Estimates for ideal, clean interfaces

Mg (0001) [P6<sub>3</sub>/mmc] deposited on CuI (111)B [F-43m]
functional: estimated r²SCAN+rVV10
remark: this method failed a lab check: work of separation
ideal work of separation (W<sub>sep</sub>): 0.4 J/m2

NbN (100) [Fm-3m] deposited on Cu<sub>2</sub>CdGeTe<sub>4</sub> (001) [I-42m]
functional: estimated r²SCAN+rVV10
remark: this method failed a lab check: work of separation
ideal work of separation (W<sub>sep</sub>): 1.13 J/m2

CuAl (10-1) [C2/m] deposited on TbVO<sub>4</sub> (110) [I4<sub>1</sub>/amd]
functional: estimated r²SCAN+rVV10
remark: this method failed a lab check: work of separation
ideal work of separation (W<sub>sep</sub>): 1.37 J/m2

Nb<sub>3</sub>S<sub>4</sub> (11-20) [P6<sub>3</sub>/m] deposited on AlInN<sub>2</sub> (010) [Pmc2<sub>1</sub>] [wurtzite (10-10)]
functional: estimated r²SCAN+rVV10
remark: this method failed a lab check: work of separation
ideal work of separation (W<sub>sep</sub>): 1.32 J/m2